Machine-learning estimates, not calculations

According to surrogate r2SCAN+rVV10, P6222 NbSi2(0001) on Fm-3m Al(111) has a work per unit area to separate the interface into two free surfaces of 3.09 J/m².